Machine-learning estimates, not calculations

We ran estimated HSE06 on a complex of a zinc atom occupying a silicon lattice site and a tin atom occupying a silicon lattice site in tetragonal ZrSiO<sub>4</sub> [I4<sub>1</sub>/amd, tetragonal] and found that its association energy ((Sn<sub>Si</sub>-Zn<sub>Si</sub>) (q = 0) formed from Sn<sub>Si</sub> (q = 0) + Zn<sub>Si</sub> (q = 0), positive means attraction) is 0.24 eV.
We ran estimated HSE06 on a complex of interstitial fluorine and a tin atom occupying a gallium lattice site in GaAs and found that its association energy ((Sn<sub>Ga</sub>-F<sub>i</sub>) (q = 0) formed from Sn<sub>Ga</sub> (q = +1) + F<sub>i</sub> (q = -1), positive means attraction) is 0.4 eV.
We ran ML-predicted HSE06 on a complex of an oxygen interstitial and interstitial cobalt in bixbyite In<sub>2</sub>O<sub>3</sub> [Ia-3, cubic] and found that its association energy ((Co<sub>i</sub>-O<sub>i</sub>) (q = +2) formed from Co<sub>i</sub> (q = +2) + O<sub>i</sub> (q = 0), positive means attraction) is 0.44 eV.
When Cl on S's site next to Sn on Zn's site in zinc-blende ZnS [F-43m] is calculated with ML-estimated HSE06, the association energy (neutral pair from neutral constituents, positive means attraction) is 0.69 eV.
When a complex of substitutional strontium and substitutional aluminum in Ge is calculated with ML-predicted HSE06, the association energy (neutral pair from neutral constituents, positive means attraction) is 0.87 eV.
When a complex of an indium atom occupying a magnesium lattice site and a chlorine atom occupying an oxygen lattice site in MgO is calculated with ML-predicted HSE06, the association energy ((Cl<sub>O</sub>-In<sub>Mg</sub>) (q = +2) formed from Cl<sub>O</sub> (q = +1) + In<sub>Mg</sub> (q = +1), positive means attraction) is -0.57 eV.
We ran ML-estimated HSE06 on a complex of a zirconium vacancy and a boron atom occupying a zirconium lattice site in monoclinic ZrO<sub>2</sub> and found that its association energy ((B<sub>Zr</sub>-V<sub>Zr</sub>) (q = -1) formed from B<sub>Zr</sub> (q = -1) + V<sub>Zr</sub> (q = 0), positive means attraction) is 0.97 eV.
We ran ML-HSE06 on interstitial Na next to interstitial Ni in 3C-SiC [F-43m] and found that its association energy ((Na<sub>i</sub>-Ni<sub>i</sub>) (q = +2) formed from Na<sub>i</sub> (q = +1) + Ni<sub>i</sub> (q = +1), positive means attraction) is -0.28 eV.
When a complex of interstitial vanadium and an oxygen vacancy in ceria (CeO<sub>2</sub>) [Fm-3m, cubic] is calculated with ML-HSE06, the association energy ((V<sub>O</sub>-vanadium<sub>i</sub>) (q = +6) formed from V<sub>O</sub> (q = +2) + vanadium<sub>i</sub> (q = +4), positive means attraction) is -0.84 eV.
We ran surrogate HSE06 on Mg on Be's site next to interstitial O in wurtzite BeO [P63mc] and found that its association energy (neutral pair from neutral constituents, positive means attraction) is 0.51 eV.
When a complex of a zinc atom occupying a germanium lattice site and an indium atom occupying a silicon lattice site in zinc-blende Si<sub>0.5</sub>Ge<sub>0.5</sub> (alloy with ordered site occupancy) is calculated with estimated HSE06, the association energy ((In<sub>Si</sub>-Zn<sub>Ge</sub>) (q = -1) formed from In<sub>Si</sub> (q = -1) + Zn<sub>Ge</sub> (q = -2) + 2 h⁺, positive means attraction) is 0 eV.
When a complex of a lanthanum atom occupying a zinc lattice site and a cadmium atom occupying a zinc lattice site in ZnTe is calculated with estimated HSE06, the association energy (neutral pair from neutral constituents, positive means attraction) is 0.03 eV.